Approximate values from a learned model for materials that may not exist

Crystal & Symmetry & Functional & Lowest plasmon [eV] \\
\hline
MgPd4Ga3 & R3 & ML-r2SCAN & 14 \\
La2RhGa7 & P-4m2 & ML-r2SCAN & 14 \\
La4TiN2 & Cmcm & ML-r2SCAN & 11 \\
Ba3Al8Bi3 & Immm & ML-r2SCAN+rVV10 & 12 \\
Au4Sc3Ga & I4/mmm & ML-r2SCAN & 12 \\
W2MoAu & P4/nmm & ML-r2SCAN & 14 \\
LaCu9In2 & R-3m & ML-r2SCAN & 12 \\
Ca2Pd3In4 & Pnma & ML-r2SCAN & 11 \\
CaSrPdGe2 & C2/m & ML-r2SCAN & 13 \\
LaY2Mg3Rh2Pt & Amm2 & ML-r2SCAN & 12 \\
VCrFe4Ru2 & F-43m & ML-r2SCAN & 10 \\
Sc12SiSnAs4Se6 & Cm & ML-r2SCAN & 18 \\
Ca2Mg3Ti6Al4Ir2 & Amm2 & ML-r2SCAN & 14 \\
Ru3C7 & Im-3m & ML-r2SCAN & 10 \\
Zn6In3CoSn & P-6m2 & ML-r2SCAN & 12 \\
Ir7Zn & Fm-3m & ML-r2SCAN & 19 \\